PrCd2 (P6/mmm), (20-21) surface; ML-DFT (PBEsol); specific surface energy 0.94 J m-2